Surrogate-model predictions

ML-estimated HSE06 predicts that Re on Hf's site next to Zn on Hf's site in HfZrO4 (Pc) (an ordered alloy) has an E_bind (Re_Hf^{2-} + Zn_Hf^{2-} -> (Re_Hf–Zn_Hf)^{4-}, positive if bound) of -0.3 eV. estimated HSE06 predicts that interstitial H next to interstitial Li in beta-Ga2O3 (C2/m) has an E_bind (Fermi level at the host's own trapped hole's level, positive if bound) of -0.23 eV. ML-predicted HSE06 gives O on In's site next to Sc on In's site in InGaZnO4 (P2/m) (an ordered alloy) an E_bind (O_In^{2+} + Sc_In^{0} -> (O_In–Sc_In)^{2+}, positive if bound) of 0.33 eV. ML-estimated HSE06 predicts that C on Ge's site next to Te on Ge's site in diamond-cubic Ge (Fd-3m) has an E_bind (neutral defects, positive if bound) of 0.42 eV. ML-estimated HSE06 predicts that a defect pair of copper incorporated on the silicon sublattice and carbon incorporated on the oxygen sublattice in α-quartz O2Si (P3221) has an E_bind (C_O^{2-} + Cu_Si^{3-} -> (C_O–Cu_Si)^{5-}, positive if bound) of -3.18 eV. ML-estimated HSE06 gives Si on Al's site next to Ta on Al's site in theta-Al2O3 (C2/m) an E_bind (Si_Al^{+} + Ta_Al^{+} -> (Si_Al–Ta_Al)^{2+}, positive if bound) of -0.34 eV. estimated HSE06 gives a defect pair of interstitial nickel and interstitial potassium in 4H-CSi an E_bind (neutral defects, positive if bound) of 1 eV. ML-HSE06 predicts that a defect pair of magnesium incorporated on the hafnium sublattice and arsenic incorporated on the oxygen sublattice in monoclinic HfO2 has an E_bind (Fermi level in the middle of the gap, positive if bound) of 0.73 eV. surrogate HSE06 gives La on B's site next to interstitial Mn in BN (F-43m) an E_bind (La_B^{+} + Mn_i^{2+} -> (La_B–Mn_i)^{3+}, positive if bound) of 0.75 eV. ML-HSE06 predicts that a defect pair of tellurium incorporated on the antimony sublattice and oxygen incorporated on the antimony sublattice in zinc-blende GaSb (F-43m) has an E_bind (O_Sb^{+} + Te_Sb^{+} -> (O_Sb–Te_Sb)^{2+}, positive if bound) of 0 eV. estimated HSE06 predicts that Se on Si's site next to interstitial Na in diamond cubic Si (Fd-3m) has an E_bind (Fermi level at the conduction band minimum, positive if bound) of 0.57 eV. surrogate HSE06 gives Mg on Zr's site next to interstitial O in monoclinic ZrO2 (P21/c) an E_bind (neutral defects, positive if bound) of 1.25 eV. surrogate HSE06 predicts that a defect pair of interstitial vanadium and indium incorporated on the cerium sublattice in ceria (CeO2) has an E_bind (In_Ce^{-} + vanadium_i^{-} -> (In_Ce–vanadium_i)^{2-}, positive if bound) of 0.64 eV. estimated HSE06 predicts that a defect pair of the sulfur vacancy and gallium incorporated on the tungsten sublattice in tungstenite (S2W) (P63/mmc) has an E_bind (Fermi level at the valence band maximum, positive if bound) of 1.06 eV. estimated HSE06 gives Ba on In's site next to Lu on Ga's site in CuAu-I ordered InGaAs2 (P-4m2) (an ordered alloy) an E_bind (Fermi level in the middle of the gap, positive if bound) of -0.09 eV. surrogate HSE06 gives a defect pair of iron incorporated on the germanium sublattice and cadmium incorporated on the germanium sublattice in alpha-quartz GeO2 (P3121) an E_bind (Cd_Ge^{-} + Fe_Ge^{0} -> (Cd_Ge–Fe_Ge)^{-}, positive if bound) of 0.95 eV. ML-predicted HSE06 gives a vacancy of Al next to interstitial Cl in wurtzite AlN (P63mc) an E_bind (neutral defects, positive if bound) of 4.96 eV. ML-predicted HSE06 predicts that a defect pair of oxygen at a substitutional site and nitrogen at a substitutional site in diamond (C) has an E_bind (N_C^{0} + O_C^{-} -> (N_C–O_C)^{-}, positive if bound) of 4.43 eV. ML-HSE06 predicts that a defect pair of nitrogen incorporated on the oxygen sublattice and carbon incorporated on the silicon sublattice in HfO4Si (I41/amd) has an E_bind (Fermi level at the valence band maximum, positive if bound) of 2.04 eV. ML-HSE06 predicts that a defect pair of interstitial lithium and carbon incorporated on the gallium sublattice in wurtzite GaN (P63mc) has an E_bind (C_Ga^{+} + Li_i^{+} + e⁻ -> (C_Ga–Li_i)^{+}, positive if bound) of 0.66 eV. surrogate HSE06 predicts that a defect pair of boron incorporated on the yttrium sublattice and aluminum incorporated on the yttrium sublattice in cubic O3Y2 has an E_bind (Al_Y^{0} + B_Y^{+} -> (Al_Y–B_Y)^{+}, positive if bound) of 0.83 eV. ML-estimated HSE06 gives As on Ge's site next to F on Si's site in zinc-blende SiGe (F-43m) (an ordered alloy) an E_bind (As_Ge^{+} + F_Si^{+} -> (As_Ge–F_Si)^{2+}, positive if bound) of 0.6 eV. ML-HSE06 predicts that a defect pair of sulfur incorporated on the oxygen sublattice and chlorine incorporated on the oxygen sublattice in bixbyite In2O3 (Ia-3) has an E_bind (Cl_O^{+} + S_O^{2+} -> (Cl_O–S_O)^{3+}, positive if bound) of -0.38 eV. surrogate HSE06 predicts that a defect pair of tellurium incorporated on the oxygen sublattice and tellurium incorporated on the oxygen sublattice in N2OSi2 (Cmc21) has an E_bind (Te_O^{0} + Te_O^{+} -> (Te_O–Te_O)^{+}, positive if bound) of 0.64 eV. ML-predicted HSE06 gives a defect pair of tungsten incorporated on the scandium sublattice and fluorine incorporated on the oxygen sublattice in bixbyite O3Sc2 an E_bind (F_O^{-} + W_Sc^{-} -> (F_O–W_Sc)^{2-}, positive if bound) of 1.29 eV. estimated HSE06 predicts that a defect pair of titanium incorporated on the boron sublattice and barium incorporated on the boron sublattice in zinc-blende AsB has an E_bind (Fermi level at the conduction band minimum, positive if bound) of 0.24 eV. ML-estimated HSE06 predicts that a defect pair of interstitial hydrogen and germanium incorporated on the zinc sublattice in B4 OZn has an E_bind (neutral defects, positive if bound) of 0.57 eV. ML-estimated HSE06 predicts that interstitial Be next to interstitial Na in hexagonal La2O3 (P-3m1) has an E_bind (Fermi level at the conduction band minimum, positive if bound) of 0.24 eV. surrogate HSE06 predicts that a defect pair of potassium incorporated on the aluminum sublattice and barium incorporated on the lanthanum sublattice in rhombohedral AlLaO3 (R-3c) has an E_bind (Ba_La^{-} + K_Al^{0} -> (Ba_La–K_Al)^{-}, positive if bound) of 0.4 eV. ML-predicted HSE06 predicts that Al on Si's site next to Sn on Si's site in ZrSiO4 (I41/amd) has an E_bind (Al_Si^{0} + Sn_Si^{0} -> (Al_Si–Sn_Si)^{0}, positive if bound) of 0.08 eV.